compound  space group  system  functional  remark  result
Sc5In4Ni5Sn2Ir4  P4/mmm, No. 123  -  ML-r²SCAN  -  predicted bandgap energy 0.00 eV
Pt(111)–SrF2(111) interface  -  -  ML-r2SCAN+rVV10 with HSE06 band edges  -  electron injection barrier 4.73 eV
CaSbPbF7  C2/m, No. 12  -  ML-r²SCAN  -  predicted bandgap energy 4.66 eV
brownmillerite (Ca2FeAlO5)  -  -  ML-HSE06  -  predicted bandgap energy 3.42 eV
LiCoSe2  R-3m, No. 166  -  ML-r2SCAN+U  -  static k value 19.8
Ca5P8  C2/m, No. 12  (010) face, from the bulk band edges  ML-r²SCAN  -  E_vac − E_VBM 3.84 eV
HoCu4Au  Ima2, No. 46  -  ML-r²SCAN  4f levels left out  predicted bandgap energy 0.00 eV
AgVCl6  C2/c, No. 15  (11-1) face  ML-r2SCAN+rVV10  -  surface energy per unit area 0.21 J/m2
LaP4Zn2  Cm, No. 8  -  ML-PBEsol  -  shear modulus of elasticity 38.6 GPa
MnPt on amorphous Al2O3 with 7 O/nm² between them  -  -  ML-r²SCAN  a learned potential made the glass  work of separation with slabs frozen at the interface geometry 2.27 J/m2
a-Si-Ge-Sr-O (cation ratio Si:Ge:Sr = 46:33:21)  -  -  ML-r²SCAN  a learned potential made the glass  low-frequency dielectric constant 6.94
junction between In0.9375Al0.0625As and In0.125Al0.375Ga0.5Sb, coherently strained to (001)-oriented GaSb  -  -  ML-HSE06+SOC  this method failed a lab check  conduction band step from the first layer to the second layer 1.15 eV
Li2SiS3  Cmc2_1, No. 36  -  ML-r2SCAN+rVV10  -  average LTC at 300 K excluding isotope scattering, from r2SCAN Boltzmann transport calculations 6.8 W m⁻¹ K⁻¹
NbAu2 on GaAs(001)  -  -  ML-r²SCAN  -  energy per unit interface area 1.13 J/m2
junction between β-Al0.5Ga1.5O3 and β-AlIn0.5Ga0.5O3, coherently strained to (−201)-oriented β-Al0.5In0.5GaO3  -  -  an ML model of a dielectric-dependent hybrid+SOC  this method failed a lab check  valence band step from the second layer to the first layer -0.08 eV
junction between In0.6875Ga0.3125As and In0.75Ga0.25As0.5P0.5, coherently strained to (001)-oriented GaSb  -  -  ML-HSE06+SOC  this method failed a lab check  valence band step from the second layer to the first layer 0.11 eV
Sr3Pd3Zn  C2/m  (110) surface  ML-PBEsol  -  surface energy per unit area 0.73 J/m2
LuMg8Zn4  I4/mmm, No. 139  -  ML-r²SCAN  -  predicted bandgap energy 0.00 eV
CuPd(110)–InTaO4(010) interface  -  -  ML-r2SCAN+rVV10 with HSE06 band edges  -  electron injection barrier 2.20 eV
Ca5Pb2SnBr16  Cm, No. 8  -  ML-HSEsol  -  clamped-ion dielectric permittivity ε(∞) 3.55
Te9H2N6O9  Cmmm, No. 65  -  ML-HSE06  -  predicted bandgap energy 2.59 eV
CaBiZnVO6  Pnma  -  ML-r²SCAN  -  predicted bandgap energy 3.37 eV
1L HfS2 contacted by Hf(10-10)  -  -  ML-r2SCAN+rVV10  -  unrelaxed interfacial cleavage energy 2.74 J/m2
BiVO5  C2/c  -  ML-r²SCAN  -  electron effective mass m* 0.81 m_e
Y2RuO5  C2/c, No. 15  -  ML-r²SCAN  -  hole effective mass m_p* 6.0 m_e
amorphous germanium-silicon-phosphorus (43 at.% Ge, 41 at.% Si and 16 at.% P)  -  -  ML-r²SCAN  a learned potential made the glass  low-frequency dielectric constant 17.7
Zr8C3N2  C2/m  -  ML-r²SCAN  -  electron-phonon resistivity at 300 K 49 uOhm cm
TiO2  P4_2/nmc, No. 137  substitutional manganese on the titanium site, in the growth environment that most promotes this defect  ML-r2SCAN with HSE06 band edges  further charges may be stable  defect formation energy with E_F halfway between the VBM and CBM 0.34 eV
Fe12Co3Ni8Rh  Pnma, No. 62  -  ML-r²SCAN  -  ħω_p 5.29 eV
CaRh5In  I-4m2, No. 119  (112) face  ML-r²SCAN  -  surface energy per unit area 1.60 J/m2
CsCrP2S7  P-4, No. 81  (112) face  ML-r²SCAN  -  E_vac − E_VBM 5.56 eV
amorphous Si54Sc30B9Zr7 oxide  -  -  ML-r2SCAN with HSE06's shift  a learned potential made the glass; this method failed a lab check  predicted Tauc gap 5.96 eV